Surrogate-model predictions

ML-r2SCAN+rVV10 run on Fd-3m Pd13Te3(100) on F-43m ThNiSn(100) (remark: this method failed a lab check: work of separation) finished: work of separation = 2.99 J/m2
ML-r2SCAN+rVV10 run on cubic TiIr3 (110)/monoclinic Ti8Se3 (001) interface finished: work of separation = 4.78 J/m2
ML-r2SCAN+rVV10 run on tetragonal Sn (101)/orthorhombic Cu2GeTe3 (010) interface finished: work of separation = 0.58 J/m2
ML-r2SCAN+rVV10 run on trigonal GeO2 (10-10)/rhombohedral NaBiO3 (0001) interface finished: work of separation = 0.71 J/m2
ML-r2SCAN+rVV10 run on tetragonal Nb5Te4 (100)/L21 Co2FeAl (111) interface finished: work of separation = 1.97 J/m2
ML-r2SCAN+rVV10 run on film of CuPd (110) on rock salt-structured MgO (001) (remark: this method failed a lab check: a work of adhesion's change between two substrates) finished: work of separation = 0.98 J/m2
ML-r2SCAN+rVV10 run on rhombohedral CaGa2As2 (10-14)/cubic Si (100) interface finished: work of separation = 1.29 J/m2
ML-r2SCAN+rVV10 run on monoclinic LaTaO4 (001)/cubic Si (110) interface finished: work of separation = 1.16 J/m2